These calculated values have been blurred a little, so none is exact

With approximate HSE, we obtain for niobium incorporated on the hafnium sublattice neighboring nitrogen incorporated on the oxygen sublattice in m-HfO2 a binding energy (positive if they attract) (N_O(-1) + Nb_Hf(0) → N_O–Nb_Hf(-1)) of -0.14 eV.
With approximate HSE, we obtain for titanium incorporated on the aluminum sublattice neighboring silicon incorporated on the aluminum sublattice in wurtzite AlN a transition level above valence band (0/-1) of 4.71 eV.
With approximate r²SCAN, we obtain for Au_i diffusion in rutile SnO2 (+3 charge state) a migration barrier (along [0 0 1]) of 1.18 eV.
With approximate r²SCAN, we obtain for Hf_i diffusion in zinc blende ZnTe (+1 charge state, unpaired electrons: 3) (remark: The search reached its limit of time before it had tried every likely hop, so a lower path is likelier than usual; If the spin changes on the way, to 1 unpaired electrons, the barrier in r2SCAN could be as low as 0.99 eV) a migration barrier (in all three dimensions) of 1.5 eV.
Calculations on scandium incorporated on the gallium sublattice neighboring aluminum incorporated on the gallium sublattice in wurtzite GaN (No. 186) with approximate HSE yield a binding energy (positive if they attract) (Al_Ga(0) + Sc_Ga(0) → Al_Ga–Sc_Ga(0)) of -0.06 eV.
With approximate HSE, we obtain for a missing silicon atom neighboring arsenic incorporated on the silicon sublattice in α-quartz SiO2 (remark: As_Si–v_Si(+1) may not be converged) a binding energy (positive if they attract) (Fermi level at the valence band's top) of 1.16 eV.
Calculations on a hydrogen interstitial neighboring zinc incorporated on the gallium sublattice in cubic GaP with approximate HSE yield a binding energy (positive if they attract) (between neutral defects) of 2.5 eV.
Calculations on a substitutional zinc impurity neighboring a substitutional nitrogen impurity in diamond cubic Si with approximate HSE (remark: at or just beyond a band edge in HSE06) yield a transition level below conduction band (+1/0) of 1.24 eV.
With approximate HSE, we obtain for nitrogen incorporated on the oxygen sublattice neighboring chlorine incorporated on the oxygen sublattice in corundum (Al2O3) (remark: Cl_O–N_O(+4) may not be converged; the host may rearrange around Cl_O–N_O(+4)) a binding energy (positive if they attract) (Cl_O(+1) + N_O(+3) → Cl_O–N_O(+4)) of -0.61 eV.
With approximate HSE, we obtain for tin incorporated on the indium sublattice neighboring fluorine incorporated on the oxygen sublattice in InGaZnO4 (No. 10) (ordered alloy structure) a binding energy (positive if they attract) (Fermi level at the conduction band's bottom) of -0.65 eV.
With approximate HSE, we obtain for sulfur incorporated on the carbon sublattice neighboring nitrogen incorporated on the carbon sublattice in 4H-SiC (No. 186) a binding energy (positive if they attract) (between neutral defects) of 0.57 eV.
Calculations on a missing oxygen atom neighboring a missing germanium atom in rutile GeO2 (No. 136) with approximate HSE (remark: v_Ge–v_O(-4) may not be converged; v_Ge–v_O can rearrange into a lower defect; at or just beyond a band edge in HSE06) yield a transition level above valence band (-2/-4) of 3.74 eV.
Calculations on V_Sc-mediated Ge_Sc diffusion in bixbyite Sc2O3 (-2 charge state) with approximate r²SCAN yield a migration barrier (in all three dimensions) of 2.5 eV.
Calculations on nitrogen incorporated on the oxygen sublattice neighboring aluminum incorporated on the silicon sublattice in ZrSiO4 (No. 141) with approximate HSE yield a binding energy (positive if they attract) (Al_Si(-1) + N_O(0) → Al_Si–N_O(-1)) of 0.03 eV.
With approximate r²SCAN, we obtain for Cl_i diffusion in monoclinic ZrO2 (-1 charge state) (remark: The r2SCAN search in 240 sites also met a path whose top is at only about 1.1 eV) a migration barrier (within the (1 0 0) plane) of 2.44 eV.
With approximate HSE, we obtain for carbon incorporated on the nitrogen sublattice neighboring carbon incorporated on the boron sublattice in cubic BN a binding energy (positive if they attract) (C_B(+1) + C_N(0) → C_B–C_N(+1)) of 1.33 eV.
Calculations on F on O's site next to N on O's site in anatase TiO2 (I41/amd) with approximate HSE (remark: F_O–N_O(+8) may not be converged; the host may rearrange around N_O(+7); N_O(+7) may not be converged) yield a binding energy (positive if they attract) (Fermi level at the host's own trapped hole's level) of -1.43 eV.
Calculations on S on C's site next to interstitial C in C (Fd-3m) with approximate HSE yield a binding energy (positive if they attract) (S_C(+1) + C_i(0) → S_C–C_i(+1)) of 2.98 eV.
With approximate HSE, we obtain for Ti_i diffusion in zinc blende InP (+4 charge state) a migration barrier (in all three dimensions) of 2.75 eV.
With approximate HSE, we obtain for carbon incorporated on the silicon sublattice in beta-Si3N4 (No. 176) a transition level above valence band (0/-2) of 4.52 eV.
With approximate HSE, we obtain for N on O's site next to Zn on Ga's site in beta-Ga2O3 (C2/m) (remark: the host may rearrange around N_O–Zn_Ga(+4)) a binding energy (positive if they attract) (N_O(+4) + Zn_Ga(0) → N_O–Zn_Ga(+4)) of 1.35 eV.
Calculations on a missing tungsten atom neighboring phosphorus incorporated on the selenium sublattice in 2H-WSe2 with approximate HSE (remark: P_Se–v_W can rearrange into a lower defect) yield a transition level above valence band (-1/-2) of 0.96 eV.
Calculations on a missing hafnium atom neighboring silicon incorporated on the hafnium sublattice in ordered Hf0.5Zr0.5O2 (No. 7) (ordered alloy structure) with approximate HSE (remark: Si_Hf–v_Hf(+1) can rearrange into a lower defect; the host may rearrange around Si_Hf–v_Hf(+1); a lower state of Si_Hf–v_Hf(+1) may be missing; the host may rearrange around Si_Hf–v_Hf(0)) yield a transition level above valence band (+1/0) of 1.12 eV.
Calculations on V_Ge-mediated P_Ge diffusion in diamond-cubic Ge (-1 charge state) with approximate HSE (remark: At the lowest form or the saddle a carrier is only weakly bound, and spreads over much of the supercell) yield a migration barrier (in all three dimensions) of 0.72 eV.
With approximate HSE, we obtain for tin incorporated on the gallium sublattice neighboring a gallium antisite on the arsenic site in zinc blende GaAs (remark: Ga_As–Sn_Ga(0) can rearrange into a lower defect) a binding energy (positive if they attract) (between neutral defects) of 1.35 eV.
Calculations on N on O's site next to Si on Hf's site in HfSiO4 (I41/amd) with approximate HSE yield a binding energy (positive if they attract) (Fermi level at the conduction band's bottom) of -0.33 eV.
With approximate HSE, we obtain for interstitial oxygen neighboring hafnium incorporated on the lanthanum sublattice in A-type La2O3 a transition level above valence band (+1/-1) of 2.02 eV.